A fitted model's guesses:

ML-r2SCAN+rVV10 run on monolayer BiOCl on CuZn(110) finished: work of separation without relaxation = 0.29 J m⁻²
ML-r2SCAN+rVV10 run on tetragonal Sc3Si4Bi3 (P4/mmm, No. 123) finished: formation enthalpy = -0.35 eV/atom
ML-r2SCAN run on amorphous Ni71Co8Hf14B7 (remark: a learned potential made the glass) finished: ρ = 10.33 g/cm³
an ML model of a dielectric-dependent hybrid with spin–orbit coupling run on K0.5Na0.5Ta0.75Nb0.25O3/KTa0.75Nb0.25O3 on KTa0.75Nb0.25O3(001) (remark: this method failed a lab check) finished: valence band offset ΔE_v (positive if lower in KTa0.75Nb0.25O3) = 0.03 eV
ML-HSE06 run on hexagonal AgAl3C3 (P6_3/mmc, No. 194), native Al interstitial (remark: further charges may be stable) finished: donor level (+1/0) above E_v = 1.07 eV
ML-HSE06 run on Y4Sc6AlCoPd3Se14 (Pmmm) finished: estimated E_gap = 0.11 eV
ML-r2SCAN+U run on triclinic Ba4CaLaPb6O16 (P1, No. 1) finished: estimated E_gap = 0.24 eV
ML-r2SCAN and r2SCAN+rVV10 run on monoclinic Tl2CaBr8 (C2/m, No. 12) finished: static k value = 8.3
ML-r2SCAN run on cubic Na3Ta4Se12 (Im-3m, No. 229) finished: K_0 = 50.4 GPa
ML-r2SCAN run on MnCu3Ge2 (Pnma), (001) surface finished: work function = 4.58 eV
ML-r2SCAN run on cubic CsMnN2 (Fd-3m, No. 227) finished: Drude plasma frequency = 2.33 eV
ML-r2SCAN+rVV10 run on monoclinic TlNiSc2TeS3 (P2/m, No. 10) finished: formation enthalpy = -1.39 eV/atom
ML-r2SCAN+rVV10 run on rhombohedral AgBH6C6N4F4 (R-3, No. 148) finished: hole eff. mass = 4.6 m_e
ML-r2SCAN+rVV10 run on 1L WS2 supported on IrTe2 finished: work of separation without relaxation = 0.30 J m⁻²
ML-r2SCAN run on rhombohedral HfNi6Rh4 (R-3m, No. 166), neutral vacant Ni site, Ni-rich conditions finished: E_form = 1.36 eV
ML-r2SCAN run on orthorhombic Y2Cu3Au (Imm2, No. 44) finished: K_0 = 90 GPa
ML-r2SCAN+rVV10 with HSE06 band edges run on Ir (001)–rock salt-structured BaO (110) interface finished: n-type SBH = 1.04 eV
ML-HSE06 with spin–orbit coupling run on In0.0625Al0.0625Ga0.875Sb/In0.1875Al0.8125As0.5625Sb0.4375 on InP(001) (remark: this method failed a lab check) finished: valence band offset ΔE_v (positive if lower in In0.1875Al0.8125As0.5625Sb0.4375) = 0.84 eV
ML-r2SCAN run on amorphous Si0.61Y0.33Sc0.06O1.161N0.429 (remark: a learned potential made the glass) finished: estimated E_gap (incl. tail states) = 3.59 eV
an ML model of a dielectric-dependent hybrid with spin–orbit coupling run on interface of Ba0.5Ca0.5Zr0.75Ge0.25O3 with BaxCa1−xSnO3 (x = 0.5) on Y0.5Bi0.5GaO3(001) (remark: this method failed a lab check) finished: valence band offset ΔE_v (positive if lower in Ba0.5Ca0.5SnO3) = 0.40 eV
an ML model of an optimally tuned hybrid with spin-orbit coupling run on monoclinic CuBe(PO4)F (Cc, No. 9) finished: estimated E_gap = 5.67 eV
ML-r2SCAN run on Al2O3–crystalline MoC interface, with 4.5 interfacial O atoms per nm² (remark: a learned potential made the glass) finished: ideal work of separation with unrelaxed surfaces = 2.19 J m⁻²
ML-r2SCAN run on Na2Pt2Ge (Immm) finished: K_0 = 79 GPa
ML-r2SCAN run on Ca3SeS2 (P-3m1) (remark: without LO-TO splitting) finished: highest phonon wavenumber at q = 0 (without LO–TO splitting) = 299 1/cm
an ML model of the study of a defect (r2SCAN+rVV10, against HSE06's band edges, with one trapped carrier's self-interaction removed) run on Mg2Cd3TeS4 (I-4m2), Sb on Te's site (remark: further charges may be stable) finished: defect formation energy for a midgap Fermi level, minimized over the allowed atomic chemical potentials = 0.80 eV
ML-r2SCAN run on rhombohedral ScRu3 (R-3m, No. 166), paired Ru-on-Sc and Sc-on-Ru antisites, charge: 0 finished: site-exchange energy for two neighboring atoms = 1.35 eV
ML-r2SCAN+rVV10 run on KTbCdTe3 (Cmcm) finished: hole eff. mass = 0.48 m_e
ML-r2SCAN+rVV10 run on Rh2Si3Se3 (R-3), Rh and Si on each other's sites, charge: 0 finished: site-exchange energy for two neighboring atoms = 3.86 eV
ML-r2SCAN+rVV10 run on rhombohedral K4Ce3BiSe8 (R-3m, No. 166), neutral vacant Se site, Se-rich conditions finished: E_form = 3.73 eV
ML-DD-r2SCANH with spin-orbit coupling run on Zn3CdFe8Sn4O24 (Ibca) finished: estimated E_gap = 3.53 eV
ML-r2SCAN, quasi-harmonic to first order run on SnCo2O4 (Fd-3m) finished: r2SCAN-calculated average linear thermal expansivity at T = 300 K = 6.4 ppm/°C
ML-HSE06 run on trigonal Ca3MgO4 (P312, No. 149) finished: estimated E_gap = 5.56 eV